Estimated by a model fitted to DFT

hexagonal NbN(10$\bar{1}$0) on orthorhombic Cu$_3$Sn(001); surrogate r²SCAN+rVV10; ideal work of separation: 1.08 J/m²
Pm-3m HoTl(110) on R-3m As(0001); surrogate r²SCAN+rVV10; ideal work of separation: 1.28 J/m²